{"compound": "Y solute in Mo at 700 K", "method": "ML-r2SCAN meta-GGA", "free energy of segregation to grain boundaries [eV]": -1.43}
{"compound": "amorphous As23Sb22Ge12Te16Se27", "method": "an ML model of a learned potential", "density [g/cm³]": 5.13}
{"compound": "Li2HgSiSe4", "space_group": "Pna21, no. 33", "method": "ML-r²SCAN and r²SCAN+rVV10", "static dielectric constant": 10.0}
{"compound": "a-Ti0.6Ge0.4O1.45N0.36/4H-SiC", "method": "ML-r²SCAN with hybrid band edges", "remark": "a learned potential made the glass; this method failed a lab check", "electron barrier [eV]": -0.16}